Predictions of a model fitted to DFT:

When Bi3Ni4V2Nb3O24 (space group P-1) (at 300 K) is calculated with ML-r2SCAN+U, the lattice thermal conductivity κL is 3.4 W/(m·K). We ran ML-DFT (r2SCAN) on CrLiNaB3Se7 (space group R3m) (at 300 K) and found that its lattice thermal conductivity κL is 2.4 W/(m·K). We ran ML-DFT (r2SCAN) on MoErO4Br (space group C2/m) (at 300 K) and found that its lattice thermal conductivity κL is 1.4 W/(m·K). When Cs2Ga2TeSe3 (space group C2) (at 300 K) is calculated with ML-r2SCAN+rVV10, the lattice thermal conductivity κL is 0.5 W/(m·K). When SrAl4O7 (strontium dialuminate) (space group C2/c) (at 300 K) is calculated with ML-DFT (r2SCAN), the lattice thermal conductivity κL is 8 W/(m·K). When AlSiSeS (space group P3m1) (at 300 K) is calculated with ML-r2SCAN+rVV10, the lattice thermal conductivity κL is 20 W/(m·K). We ran ML-DFT (r2SCAN) on TiGa4O8 (space group C2/m) (at 300 K) and found that its lattice thermal conductivity κL is 9 W/(m·K). We ran ML-r2SCAN+rVV10 on ZnCs2Te2 (space group Ibam) (at 300 K) and found that its lattice thermal conductivity κL is 0.8 W/(m·K). When TaNiSbO6 (space group P-31c) (at 300 K) is calculated with ML-DFT (r2SCAN), the lattice thermal conductivity κL is 8 W/(m·K). We ran ML-DFT (r2SCAN) on SrGeIrO6 (space group P-31c) (at 300 K) and found that its lattice thermal conductivity κL is 7 W/(m·K). When BiIrTi (space group F-43m) (at 300 K) is calculated with ML-DFT (r2SCAN), the lattice thermal conductivity κL is 15 W/(m·K). We ran ML-DFT (r2SCAN) on BaGd6TeMo4O21 (space group P-1) (at 300 K) and found that its lattice thermal conductivity κL is 1.8 W/(m·K).